None of the values below was calculated or measured; each is a machine-learned estimate of what the named method would yield. Some random noise has been added.

Within the ML-estimated HSE06 approximation, the defect binding energy (pair and separate parts all uncharged, positive means bound) for one Li atom in place of a host Ge atom with substitutional Zr on the Si site as its nearest neighbour in SiGe takes the value 2.97 eV.
In this work, the cumulative binding energy for a cluster of two Ga and one Be substituted next to a vacancy in Ge (Fd-3m) (remark: all defects neutral) at the ML-estimated HSE06 level is 1.7 eV.
ML-estimated HSE06 predicts the binding energy (neutral pair relative to its separate neutral parts, positive if bound) for germanium containing Cd at a site normally held by Ge and Pd occupying one Ge site as nearest neighbours to be 0.94 eV.
Density functional theory with ML-estimated HSE06 puts the neutral-pair binding energy (positive when the pair is more stable than its separate neutral parts) for a pair of adjacent defects in silicon comprising the P_Si substitutional defect and substitutional Li at 2.17 eV.
ML-estimated HSE06 trapping energy (energy released when the neutral cluster binds one more neutral interstitial) for a vacant site bordered by four P in substitutional positions in germanium with the Na_i defect attached: 2.8 eV.
